# ML estimates for materials that may not exist

With ML-r2SCAN+U, we obtain for Ga₅Cr₃O₁₂ (space group P2₁/m) an energetic preference for ferromagnetism over the lowest-lying alternative ordering of -9 meV per magnetic atom.
With ML-r2SCAN, we obtain for MgIr2 (space group Cm) an energetic preference for ferromagnetism over the lowest-lying alternative ordering of 0 meV per magnetic atom.
With ML-r2SCAN, we obtain for TaTi₂Nb₃Co₃Si₆ (space group Imm2) an energetic preference for ferromagnetism over the lowest-lying alternative ordering of -2 meV per magnetic atom.
Calculations on FeZrN₂ (space group P4/nmm) with ML-r2SCAN yield an energetic preference for ferromagnetism over the lowest-lying alternative ordering of -55 meV per magnetic atom.
Calculations on nickel molybdate (space group R3̄) with ML-r2SCAN+U yield an energetic preference for ferromagnetism over the lowest-lying alternative ordering of -3 meV per magnetic atom.
With ML-r2SCAN, we obtain for Co₃Zn₁₁ (space group Immm) an energetic preference for ferromagnetism over the lowest-lying alternative ordering of -10 meV per magnetic atom.
With ML-r2SCAN, we obtain for Cd₄MnO₆ (space group R3̄c) an energetic preference for ferromagnetism over the lowest-lying alternative ordering of 0 meV per magnetic atom.
Calculations on MoMn3Ti8Si4 (space group Pm-3m) with ML-r2SCAN yield an energetic preference for ferromagnetism over the lowest-lying alternative ordering of 8 meV per magnetic atom.
With ML-r2SCAN+U, we obtain for CuMnFeSnO₅ (space group Pmn2₁) an energetic preference for ferromagnetism over the lowest-lying alternative ordering of -89 meV per magnetic atom.
Calculations on Tb₃FeO₆ (space group Cmc2₁) with ML-r2SCAN (remark: 4f moments left out) yield an energetic preference for ferromagnetism over the lowest-lying alternative ordering of -2 meV per magnetic atom.
With ML-r2SCAN, we obtain for KCa2Mo7S18 (space group P-6m2) an energetic preference for ferromagnetism over the lowest-lying alternative ordering of 0 meV per magnetic atom.
Calculations on Y2NiPbSe6 (space group P1) with ML-r2SCAN+rVV10 yield an energetic preference for ferromagnetism over the lowest-lying alternative ordering of -15 meV per magnetic atom.